Surrogate-model predictions

bixbyite indium oxide, Mo-for-In substitution next to a W-for-In substitution (Mo_{In}–W_{In}); ML-estimated HSE06 hybrid DFT (remark: shallow levels aren't counted); ε(+6/+5) − E_v: 0.87 eV
zircon-type hafnium silicate, Ta-for-Hf substitution next to a N interstitial (Ta_{Hf}–N_{i}); surrogate HSE06 hybrid DFT; binding energy E_b for Fermi level in the middle of the gap (isolated defects minus complex): 1.13 eV
wurtzite aluminum nitride, As-for-N substitution next to a N antisite on the Al site (As_{N}–N_{Al}); ML-predicted HSE06 hybrid DFT (remark: shallow levels aren't counted); ε(-2/-3) − E_v: 4.77 eV
3C-silicon carbide (space group No. 216), Ni-for-Si substitution next to a P-for-Si substitution (Ni_{Si}–P_{Si}); ML-predicted HSE06 hybrid DFT; binding energy E_b for Ni_{Si}^× + P_{Si}^• -> (Ni_{Si}–P_{Si})^• (isolated defects minus complex): 0.06 eV
rhombohedral lanthanum aluminate, interstitial B diffusion, -1 charge state; estimated HSE06 hybrid DFT; migration barrier: 1.85 eV
θ-alumina, interstitial Si diffusion, -2 charge state; ML-predicted r2SCAN meta-GGA; migration barrier: 0.91 eV
wurtzite gallium nitride, Al-for-Ga substitution next to a Cu interstitial (Al_{Ga}–Cu_{i}); estimated HSE06 hybrid DFT; binding energy E_b for Al_{Ga}^× + Cu_{i}^•• -> (Al_{Ga}–Cu_{i})^•• (isolated defects minus complex): 0.02 eV
zinc-blende InP (space group F-43m), Be on In's site next to Li on In's site; ML-estimated HSE06 hybrid DFT; binding energy E_b for Be_{In}′ + Li_{In}′′ -> (Be_{In}–Li_{In})′′′ (isolated defects minus complex): -0.59 eV
2H-tungsten diselenide (space group No. 194), Mg-for-W substitution next to a C interstitial (Mg_{W}–C_{i}); estimated HSE06 hybrid DFT (remark: shallow levels aren't counted); ε(+1/0) − E_v: 0.08 eV
α-tin monoxide, Al-for-Sn substitution next to a La-for-Sn substitution (Al_{Sn}–La_{Sn}); estimated HSE06 hybrid DFT; binding energy E_b for Al_{Sn}′ + La_{Sn}′ -> (Al_{Sn}–La_{Sn})′′ (isolated defects minus complex): 0.03 eV
cubic diamond (carbon), substitutional Lu impurity next to a substitutional Si impurity (Lu_{C}–Si_{C}); ML-predicted HSE06 hybrid DFT (remark: shallow levels aren't counted); ε(+1/0) − E_v: 2.99 eV
rutile tin dioxide, Zn-for-Sn substitution next to a Zr-for-Sn substitution (Zn_{Sn}–Zr_{Sn}); surrogate HSE06 hybrid DFT (remark: shallow levels aren't counted); ε(-1/-2) − E_v: 1.45 eV
polar orthorhombic hafnium oxide, interstitial As diffusion, +3 charge state; estimated r2SCAN meta-GGA; migration barrier: 2.06 eV
h-boron nitride (space group No. 194), Fe-for-B substitution next to a Hf-for-B substitution (Fe_{B}–Hf_{B}); ML-predicted HSE06 hybrid DFT; binding energy E_b for neutral defects (isolated defects minus complex): 2.41 eV
CuAu-type In0.5Ga0.5As, O-for-As substitution next to a Si-for-In substitution (O_{As}–Si_{In}), ordered arrangement of the alloy atoms; surrogate HSE06 hybrid DFT; binding energy E_b for O_{As}^• + Si_{In}^• -> (O_{As}–Si_{In})^•• (isolated defects minus complex): 0 eV
diamond-cubic Ge (space group Fd-3m), interstitial Li next to interstitial O; estimated HSE06 hybrid DFT; binding energy E_b for Fermi level at the valence band maximum (isolated defects minus complex): 0.38 eV
IGZO (space group No. 10), P-for-Ga substitution next to an O vacancy (P_{Ga}–V_{O}), ordered arrangement of the alloy atoms; estimated HSE06 hybrid DFT; binding energy E_b for P_{Ga}^•• + V_{O}^× -> (P_{Ga}–V_{O})^•• (isolated defects minus complex): 0.25 eV
wurtzite ZnO (space group P63mc), Sr on Zn's site next to interstitial H; surrogate HSE06 hybrid DFT; binding energy E_b for Sr_{Zn}^× + H_{i}^• -> (Sr_{Zn}–H_{i})^• (isolated defects minus complex): 0.23 eV
α-quartz SiO2 (space group P3221), Nb on Si's site next to Sb on Si's site; ML-HSE06 hybrid DFT (remark: shallow levels aren't counted); ε(0/-1) − E_v: 5.45 eV
monoclinic ZrO2 (space group P21/c), Li on Zr's site next to Sn on Zr's site; ML-predicted HSE06 hybrid DFT (remark: shallow levels aren't counted); ε(-1/-3) − E_v: 1.79 eV
β-silicon nitride, Sc-for-Si substitution next to an O interstitial (Sc_{Si}–O_{i}); ML-estimated HSE06 hybrid DFT; binding energy E_b for Sc_{Si}′ + O_{i}′′ -> (Sc_{Si}–O_{i})′′′ (isolated defects minus complex): -0.44 eV
zinc-blende ZnTe, V_{Zn}-mediated C_{Zn} diffusion, -2 charge state; surrogate HSE06 hybrid DFT; migration barrier: 2.22 eV
cuprous oxide (space group No. 224), Fe-for-Cu substitution next to a W-for-Cu substitution (Fe_{Cu}–W_{Cu}); ML-predicted HSE06 hybrid DFT; binding energy E_b for Fe_{Cu}^× + W_{Cu}^× -> (Fe_{Cu}–W_{Cu})^× (isolated defects minus complex): 0.36 eV
hexagonal lanthanum oxide (space group No. 164), Cu-for-La substitution next to a Mo-for-La substitution (Cu_{La}–Mo_{La}); surrogate HSE06 hybrid DFT; binding energy E_b for Fermi level at the conduction band minimum (isolated defects minus complex): -0.51 eV